{"formula": "AlV3CN", "sg": "P63/mcm, hexagonal", "xc": "ML-r2SCAN", "modulus of rigidity [GPa]": 149}
{"formula": "SrTaSbO6", "sg": "P-31c", "xc": "ML-r2SCAN", "modulus of rigidity [GPa]": 46.3}
{"formula": "In4Ga4SbAs7", "sg": "P2", "xc": "ML-r²SCAN+rVV10", "modulus of rigidity [GPa]": 35.1}
{"formula": "GeAsSi", "sg": "P-1, triclinic", "xc": "ML-r²SCAN+rVV10", "modulus of rigidity [GPa]": 27.0}
{"formula": "Ta3Ni5W", "sg": "P4/mmm, tetragonal", "xc": "ML-r2SCAN", "modulus of rigidity [GPa]": 84}
{"formula": "Ge3MgAu4", "sg": "R-3m, rhombohedral", "xc": "ML-r2SCAN", "modulus of rigidity [GPa]": 15.9}
{"formula": "RuPd2Pt", "sg": "P4/mmm, tetragonal", "xc": "ML-r2SCAN", "modulus of rigidity [GPa]": 91}
{"formula": "Ta4BMn5", "sg": "Pmm2, orthorhombic", "xc": "ML-r2SCAN", "modulus of rigidity [GPa]": 136}
{"formula": "ScGa2CuPt12", "sg": "Fmmm", "xc": "ML-r2SCAN", "modulus of rigidity [GPa]": 72}
{"formula": "ScHfNTe", "sg": "R3m, rhombohedral", "xc": "ML-r2SCAN", "modulus of rigidity [GPa]": 83}
{"formula": "C6H15SSb", "sg": "P31c, trigonal", "xc": "ML-r²SCAN+rVV10", "modulus of rigidity [GPa]": 4.50}
{"formula": "Zn2SiS4", "sg": "I-4, tetragonal", "xc": "ML-r2SCAN", "modulus of rigidity [GPa]": 32.1}
{"formula": "YScMn2Co3Si2", "sg": "Cmce, orthorhombic", "xc": "ML-r2SCAN", "modulus of rigidity [GPa]": 76}
{"formula": "Ca5CoAs2O9", "sg": "Fmmm, orthorhombic", "xc": "ML-r2SCAN", "modulus of rigidity [GPa]": 48.0}
{"formula": "La3SbS3", "sg": "P2/m, monoclinic", "xc": "ML-r²SCAN+rVV10", "modulus of rigidity [GPa]": 30.5}
{"formula": "ThPd5In2", "sg": "I4/mmm, tetragonal", "xc": "ML-r2SCAN", "modulus of rigidity [GPa]": 45.9}
{"formula": "La3Hf10Sc3C15", "sg": "P4/mmm, tetragonal", "xc": "ML-r2SCAN", "modulus of rigidity [GPa]": 121}
{"formula": "Ge2IrO6", "sg": "Pmn21, orthorhombic", "xc": "ML-r2SCAN", "modulus of rigidity [GPa]": 130}
{"formula": "SrCoMn6", "sg": "P4/mmm, tetragonal", "xc": "ML-r2SCAN", "modulus of rigidity [GPa]": 40.1}
{"formula": "CeY6Ag5PPd2", "sg": "P63/mmc, hexagonal", "xc": "ML-r2SCAN", "modulus of rigidity [GPa]": 24.7}
{"formula": "LiSbSe2", "sg": "R3m, rhombohedral", "xc": "ML-r2SCAN", "modulus of rigidity [GPa]": 17.5}
{"formula": "Ta6TiNb2ZnMo6", "sg": "P1, triclinic", "xc": "ML-PBEsol", "modulus of rigidity [GPa]": 69}
{"formula": "Ca7Tl7Cu3AsPd15", "sg": "Fm-3m, cubic", "xc": "ML-r2SCAN", "modulus of rigidity [GPa]": 23.4}
{"formula": "BaCa2RhIn", "sg": "P4/mmm, tetragonal", "xc": "ML-r2SCAN", "modulus of rigidity [GPa]": 18.2}